Estimates for ideal, clean interfaces

Within ML-predicted r²SCAN+rVV10, Fm-3m HoS(100) on I-4 Zr3Te(100) is found to have an interface separation energy of 1.7 J m⁻². Within ML-predicted r²SCAN+rVV10, Zn(0001) on Al-ended AlB2(0001) (aluminium diboride structure) (remark: this method has passed no lab check, and failed one on pairs that react) is found to have a work of interfacial separation per unit area of 1.3 J m⁻². Fd-3m YIr2(110) on I41/amd Sn(101) was studied in ML-predicted r²SCAN+rVV10, where its interface separation energy equals 3.3 J m⁻². Within ML-predicted r²SCAN+rVV10, the hexagonal MoP(10-11)/orthorhombic YGe3(010) interface is found to have an interface separation energy of 2.7 J m⁻². the cubic Ni(111)/hexagonal Zr3Al3C5(0001) interface was studied in ML-predicted r²SCAN+rVV10, where its interface separation energy equals 3.7 J m⁻². Within ML-predicted r²SCAN+rVV10, P63/mmc Ru(0001) on Cmmm Nb5B6(010) is found to have an interface separation energy of 5.2 J m⁻². Within ML-predicted r²SCAN+rVV10, the cubic Fe(110)/cubic BeSe(110) interface (remark: this method failed a lab check: work of separation) is found to have an interface separation energy of 1.5 J m⁻². Within ML-predicted r²SCAN+rVV10, the orthorhombic Cu2SnTe3(010)/cubic ScPdSb(100) interface (remark: this method failed a lab check: work of separation) is found to have an interface separation energy of 1.1 J m⁻². the orthorhombic TiB(001)/cubic RuAl(100) interface was studied in ML-predicted r²SCAN+rVV10, where its interface separation energy equals 7.8 J m⁻². the tetragonal MoSi2(110)/orthorhombic Ag3PS4(010) interface was studied in ML-predicted r²SCAN+rVV10 (remark: this method failed a lab check: work of separation), where its interface separation energy equals 1.3 J m⁻². Pm-3m YbIn(100) on P213 CoSi(110) was studied in ML-predicted r²SCAN+rVV10, where its interface separation energy equals 2.7 J m⁻². Fm-3m Au(100) on Fd-3m HfW2(111) was studied in ML-predicted r²SCAN+rVV10, where its interface separation energy equals 4.4 J m⁻².